ML estimates for real and hypothetical materials.

triclinic Rh₄Cu₅GaMg₂Y (P1) by ML-r2SCAN -> plasma frequency 3.43 eV
Sc2Ni2Au2InGa (P-4m2) by ML-r2SCAN -> plasma frequency 5.11 eV